ML-r2SCAN predicts that Zn₆Ga₅Sb (I4mm) has a plasma frequency of 8.15 eV.
ML-r2SCAN gives FeTa₃Pt₂ (P2₁/m) a plasma frequency of 2.99 eV.
ML-r2SCAN gives La₆ScIn₅ (P2/m) a plasma frequency of 2.23 eV.
ML-r2SCAN predicts that BaAgPt₂Sn (Imm2) has a plasma frequency of 4.46 eV.
ML-r2SCAN gives WRhCu₂ (I4̄m2) a plasma frequency of 4.78 eV.
ML-r2SCAN predicts that Pt2Au (C2/m) has a plasma frequency of 5.32 eV.
ML-r²SCAN+rVV10 gives SrAlAs₂ (Immm) a plasma frequency of 3.44 eV.
ML-r²SCAN+rVV10 predicts that La6SiTe2S3 (C2/m) has a plasma frequency of 2.93 eV.
ML-r2SCAN gives NbPd₂Ge₂ (Cmcm) a plasma frequency of 3.59 eV.
ML-r2SCAN gives SrZn₁₁Ga (C2/m) a plasma frequency of 5.75 eV.
ML-r2SCAN gives InTi₄C₂S (P6̄m2) a plasma frequency of 2.97 eV.
ML-r2SCAN gives Ba₂Ge₂Sn (C2/c) a plasma frequency of 1.51 eV.
ML-r2SCAN predicts that Ti2VCN2 (R3m) has a plasma frequency of 4.43 eV.
ML-r2SCAN gives LaPt₂In₅ (Immm) a plasma frequency of 4.50 eV.
ML-r²SCAN+rVV10 predicts that BaLaYInBi₃ (C2/m) has a plasma frequency of 1.63 eV.
ML-r2SCAN predicts that La₂Ga₂GeRu (Cmmm) has a plasma frequency of 2.94 eV.
ML-r2SCAN gives K₂W₃S₄ (Pm3̄m) a plasma frequency of 1.59 eV.
ML-r2SCAN predicts that SiAu2Ir (Ama2) has a plasma frequency of 4.17 eV.
ML-r²SCAN+rVV10 gives V₃Cr₆Ge₄Pt₁₈S₅ (P4/mmm) a plasma frequency of 2.27 eV.
ML-r2SCAN predicts that Rh₅IrGa₆ (Immm) has a plasma frequency of 4.65 eV.
ML-r2SCAN predicts that CaZnGe₂ (P2₁/m) has a plasma frequency of 3.68 eV.
ML-r2SCAN gives ThMgCu4 (F-43m) a plasma frequency of 3.70 eV.
ML-r2SCAN predicts that Sr₃Cd₂P₄Pd₆Rh₃ (C2) has a plasma frequency of 2.75 eV.
ML-r2SCAN predicts that CaY3Zn20Co6Cu2 (I-4m2) has a plasma frequency of 2.84 eV.